A fitted model's guesses for known or invented materials (not simulated directly):

Crystal, Symmetry, Case, Method, Remark, Result
CaSc2Ni3, P4/mmm, -, ML-r2SCAN, -, ω_p 5.3 eV
Ba4Nb2V4Sn2O23, Cmmm, interstitial O, ML-HSE06, further charges may be stable, (+/0) defect level above the top of the valence band 1.4 eV
a-B0.23P0.08Se0.69, -, -, ML-r2SCAN, a learned potential made the glass, static dielectric constant ε_0 8
Cd2Fe4Te9S7, F-43m, "Te migration by the interstitial mechanism, path: the easiest", ML-r2SCAN+rVV10 on a learned potential's paths, -, E_m 0.5 eV
R-3m PtTe(0001) on Pnma SrCaGe(001), -, -, ML-r2SCAN+rVV10, this method failed a lab check, work of separation W_sep 1.0 J m⁻²
amorphous La1O0.91N0.39 on Ge, -, -, ML-r2SCAN with hybrid band edges, a learned potential made the glass; this method failed a lab check, CBO (La1O0.91N0.39 relative to Ge) 1.4 eV
Zn3SiF2, Cmcm, (221) surface plane, ML-r2SCAN, -, E_surf 0.4 J m⁻²
Mg7AlCo3SnO6F18, P-31c, -, ML-r2SCAN+U, -, shear elastic modulus 63 GPa
Sr6LaVNi2N8, C2/c, -, ML-r2SCAN, -, m_e* 4 m0
CaY3As4Se4, P42/mcm, -, ML-r2SCAN, -, bulk modulus B 74 GPa
La3Y24Cu10Bi3, C2/m, -, ML-r2SCAN+rVV10, -, shear elastic modulus 27 GPa
Li5AlTe3, Pnma, -, ML-HSE06, -, estimated energy band gap 1.8 eV
HgIn2S4, P1, "(100) surface plane, from the bulk band edges", ML-HSE06, -, ionization potential (IP) 7.1 eV
a-W0.84Al0.13B0.03O2.76, -, -, ML-r2SCAN+rVV10, a learned potential made the glass, ΔE_f -2.3 eV per atom
Pt5SiSb, P4/mmm, -, ML-r2SCAN, -, bulk modulus B 213 GPa
Ti3(AsO4)4(O2)2, P-1, -, ML-r2SCAN, -, effective hole mass 17 m0
Ag2S, I4132, (100) surface plane, ML-r2SCAN, -, ionization potential (IP) 5.4 eV
K4Mg13Cu2Pb2Se4O32, C2/m, -, ML-HSE06, -, electronic contribution to the dielectric constant 3.3
amorphous Ga2Po2O7 on InGaP2, -, -, ML-r2SCAN with hybrid band edges, a learned potential made the glass; this method failed a lab check, CBO (Ga2Po2O7 relative to InGaP2) 0.7 eV
"KTaO3/Ba0.5Sr0.5Sn0.25Ti0.75O3 interface, coherently strained to (001)-oriented Y0.5Bi0.5ScO3", -, -, an ML model of a dielectric-dependent hybrid + SOC, this method failed a lab check, conduction band offset E_c(Ba0.5Sr0.5Sn0.25Ti0.75O3) − E_c(KTaO3) 0.0 eV
TaTi3Mn5Al2Rh4, Pbam, -, ML-r2SCAN, -, ΔH_f -0.6 eV per atom
ordered MgSe0.5S0.5, Pnma, -, ML-r2SCAN, -, estimated energy band gap 3.3 eV
"In0.6875Al0.1875Ga0.125As/InAs0.3125P0.6875 interface, coherently strained to (001)-oriented GaAs", -, -, ML-HSE06 + SOC, this method failed a lab check, conduction band offset E_c(InAs0.3125P0.6875) − E_c(In0.6875Al0.1875Ga0.125As) 0.0 eV
Ca2Y2O5, P-3, -, ML-r2SCAN, -, m_e* 0.8 m0
Ta2WN, C2/m, "point defect V_{N} (q = 0), μ_N at the N-rich limit", ML-r2SCAN, -, defect formation energy 3.0 eV
Sc3MoN4, P2/c, -, ML-r2SCAN, -, high-frequency dielectric constant ε_∞ (r2SCAN) 14
Ni(001)/Si-terminated La2SiO5(010) (X1 oxyorthosilicate structure), -, -, ML-r2SCAN+rVV10 with HSE06 band edges, -, Schottky barrier to the conduction band 2.3 eV
"β-AlGaO3/β-In0.25Ga1.75O3 interface, coherently strained to (010)-oriented β-AlIn0.25Ga0.75O3", -, -, an ML model of a dielectric-dependent hybrid + SOC, this method failed a lab check, valence band offset E_v(β-AlGaO3) − E_v(β-In0.25Ga1.75O3) 0.0 eV
Ag2TeO4, Fd-3m, "point defect V_{O} (q = 0), μ_O at the O-rich limit", ML-r2SCAN, -, defect formation energy 0.9 eV
a-Hf0.72Y0.28O1.86, -, -, ML-r2SCAN, a learned potential made the glass, static dielectric constant ε_0 19
LiInSeS, F-43m, -, ML-r2SCAN, -, high-frequency dielectric constant ε_∞ (r2SCAN) 6.3
ordered Zr0.125Ti0.875NbSi, C2/m, -, ML-r2SCAN, -, ΔH_f -0.7 eV per atom